Output of a DFT surrogate for possibly hypothetical materials:

We ran ML-HSE06 with spin–orbit coupling on Al0.125Ga0.875Sb/AlAs0.375Sb0.625 on GaAs(001) (remark: this method failed a lab check) and found that its conduction band offset Ec(AlAs0.375Sb0.625) − Ec(Al0.125Ga0.875Sb) is -0.18 eV.
We ran ML-HSE06 with spin–orbit coupling on the junction between AlP and Al0.125Ga0.875P, pseudomorphic on GaAs(001) (remark: this method failed a lab check) and found that its conduction band offset Ec(Al0.125Ga0.875P) − Ec(AlP) is 0.32 eV.
We ran ML-HSE06 with spin–orbit coupling on Ge/CdS on Si0.3125Ge0.6875(001) (remark: this method failed a lab check) and found that its conduction band offset Ec(CdS) − Ec(Ge) is -0.55 eV.
We ran ML-HSE06 with spin–orbit coupling on GaAs0.0625Sb0.9375/In0.625Al0.375As on InP(001) (remark: this method failed a lab check) and found that its conduction band offset Ec(In0.625Al0.375As) − Ec(GaAs0.0625Sb0.9375) is -0.50 eV.
When Zn0.1875Cd0.8125Se/In0.6875Ga0.3125As0.6875Sb0.3125 on GaSb(001) is calculated with ML-HSE06 with spin–orbit coupling (remark: this method failed a lab check), the conduction band offset Ec(In0.6875Ga0.3125As0.6875Sb0.3125) − Ec(Zn0.1875Cd0.8125Se) is -0.21 eV.
When In0.125Al0.875P/Al0.8125Ga0.1875P on GaAs(001) is calculated with ML-HSE06 with spin–orbit coupling (remark: this method failed a lab check), the conduction band offset Ec(Al0.8125Ga0.1875P) − Ec(In0.125Al0.875P) is -0.04 eV.
When the junction between CdS and In0.0625Ga0.9375Sb, pseudomorphic on InP(001) is calculated with ML-HSE06 with spin–orbit coupling (remark: this method failed a lab check), the conduction band offset Ec(In0.0625Ga0.9375Sb) − Ec(CdS) is 0.70 eV.
When In0.125Al0.1875Ga0.6875As/Al0.6875Ga0.3125As on GaAs0.5P0.5(110) is calculated with ML-HSE06 with spin–orbit coupling (remark: this method failed a lab check), the conduction band offset Ec(Al0.6875Ga0.3125As) − Ec(In0.125Al0.1875Ga0.6875As) is -0.06 eV.
When In0.75Ga0.25As/In0.9375Ga0.0625As on InP(001) is calculated with ML-HSE06 with spin–orbit coupling (remark: this method failed a lab check), the conduction band offset Ec(In0.9375Ga0.0625As) − Ec(In0.75Ga0.25As) is -0.05 eV.
We ran ML-HSE06 with spin–orbit coupling on In0.6875Al0.125Ga0.1875As0.875Sb0.125/InAs on InP(110) (remark: this method failed a lab check) and found that its conduction band offset Ec(InAs) − Ec(In0.6875Al0.125Ga0.1875As0.875Sb0.125) is -0.21 eV.
We ran ML-HSE06 with spin–orbit coupling on the junction between GaAs0.3125P0.6875 and Al0.0625Ga0.9375As0.875P0.125, pseudomorphic on GaAs(001) (remark: this method failed a lab check) and found that its conduction band offset Ec(Al0.0625Ga0.9375As0.875P0.125) − Ec(GaAs0.3125P0.6875) is -0.08 eV.
We ran ML-HSE06 with spin–orbit coupling on the junction between In0.1875Al0.8125Sb and AlSb, pseudomorphic on InP(001) (remark: this method failed a lab check) and found that its conduction band offset Ec(AlSb) − Ec(In0.1875Al0.8125Sb) is 0.01 eV.
We ran ML-HSE06 with spin–orbit coupling on the junction between Ga0.625Al0.375P and Ge, pseudomorphic on GaAs(001) (remark: this method failed a lab check) and found that its conduction band offset Ec(Ge) − Ec(Ga0.625Al0.375P) is 0.12 eV.
When InP/Zn0.25Cd0.3125Mg0.4375Se on InP(001) is calculated with ML-HSE06 with spin–orbit coupling (remark: this method failed a lab check), the conduction band offset Ec(Zn0.25Cd0.3125Mg0.4375Se) − Ec(InP) is 0.28 eV.
We ran ML-HSE06 with spin–orbit coupling on the junction between In0.8125Ga0.1875As and InAs, pseudomorphic on InP(001) (remark: this method failed a lab check) and found that its conduction band offset Ec(InAs) − Ec(In0.8125Ga0.1875As) is -0.04 eV.
When the junction between Al0.875Ga0.125N and In0.3125Al0.1875Ga0.5N, pseudomorphic on Al0.5625Ga0.4375N(0001) is calculated with ML-HSE06 with spin–orbit coupling (remark: this method failed a lab check), the conduction band offset Ec(In0.3125Al0.1875Ga0.5N) − Ec(Al0.875Ga0.125N) is -1.58 eV.
We ran ML-HSE06 with spin–orbit coupling on the junction between Si0.75Ge0.25 and B0.34375Ge0.5625Sn0.09375, pseudomorphic on Si0.25Ge0.75(110) (remark: this method failed a lab check) and found that its conduction band offset Ec(B0.34375Ge0.5625Sn0.09375) − Ec(Si0.75Ge0.25) is 0.25 eV.
When Zn0.5625Cd0.4375S0.5625Te0.4375/In0.375Al0.625As on InP(110) is calculated with ML-HSE06 with spin–orbit coupling (remark: this method failed a lab check), the conduction band offset Ec(In0.375Al0.625As) − Ec(Zn0.5625Cd0.4375S0.5625Te0.4375) is 0.22 eV.
When the junction between Si0.8125Ge0.1875 and In0.375Ga0.625As0.4375P0.5625, pseudomorphic on InP(001) is calculated with ML-HSE06 with spin–orbit coupling (remark: this method failed a lab check), the conduction band offset Ec(In0.375Ga0.625As0.4375P0.5625) − Ec(Si0.8125Ge0.1875) is 0.41 eV.
We ran ML-HSE06 with spin–orbit coupling on the junction between Ge and Zn0.6875Cd0.3125S, pseudomorphic on Si0.75Ge0.25(001) (remark: this method failed a lab check) and found that its conduction band offset Ec(Zn0.6875Cd0.3125S) − Ec(Ge) is -0.15 eV.
When the junction between Si0.75Ge0.25 and Al0.5Ga0.5P, pseudomorphic on AlP0.8125Sb0.1875(110) is calculated with ML-HSE06 with spin–orbit coupling (remark: this method failed a lab check), the conduction band offset Ec(Al0.5Ga0.5P) − Ec(Si0.75Ge0.25) is 0.19 eV.
When the junction between AlAs and AlAs0.75Sb0.25, pseudomorphic on Al0.5625Ga0.4375As(001) is calculated with ML-HSE06 with spin–orbit coupling (remark: this method failed a lab check), the conduction band offset Ec(AlAs0.75Sb0.25) − Ec(AlAs) is -0.05 eV.
When In0.5625Al0.4375As/In0.625Al0.375As0.5Sb0.5 on InP(001) is calculated with ML-HSE06 with spin–orbit coupling (remark: this method failed a lab check), the conduction band offset Ec(In0.625Al0.375As0.5Sb0.5) − Ec(In0.5625Al0.4375As) is 0.21 eV.
We ran ML-HSE06 with spin–orbit coupling on the junction between In0.4375Ga0.5625As and In0.375Al0.5Ga0.125As, pseudomorphic on InP(001) (remark: this method failed a lab check) and found that its conduction band offset Ec(In0.375Al0.5Ga0.125As) − Ec(In0.4375Ga0.5625As) is 0.50 eV.